Surrogate-model predictions (not simulated directly)

| Compound | Space group | Functional | Remark | Result |
|---|---|---|---|---|
| Sr4Y4AlInGa | R-3m | ML-r²SCAN | - | bare Drude plasma energy 1.74 eV |
| amorphous Sc72La28 oxide | - | ML-r2SCAN with HSE06's shift | a learned potential made the glass; this method failed a lab check | n(633 nm) 2.094 |
| orthorhombic CaHf<sub>2</sub>O<sub>5</sub> | Cmcm | ML-GW (G₀W₀@r2SCAN) | - | estimated band gap with SOC 7.02 eV |
| triclinic Mg<sub>2</sub>Si<sub>2</sub>S<sub>3</sub>O<sub>3</sub> | P-1 | ML-r2SCAN+U shifted to the HSE06 gap | - | 589 nm absorption coefficient due to k-conserving transitions 0.0 per μm |
| K2Rb8Li6Si3O24 | R3 | ML-r²SCAN | - | ω<sub>LO</sub>,max 1033 cm^-1 |
| monoclinic Y<sub>4</sub>Ge<sub>5</sub>Si<sub>2</sub> | P2/m | ML-r²SCAN | - | mean sound velocity v<sub>m</sub> 3.24 km/s |
| tetragonal ordered Hf<sub>0.5</sub>Ti<sub>0.5</sub>N | P4/mmm | ML-r²SCAN | - | vibrational free energy at 50 K 63.4 meV atom⁻¹ |
| P-3m1 Tm2O2S(0001) on P-3m1 HfSe2(0001) | - | ML-r2SCAN+rVV10 | - | dipole potential step across the interface 0.16 eV |